Cu(111)/SnO monolayer junction by ML-r2SCAN+rVV10 -> unrelaxed work of separation 1.3 J/m²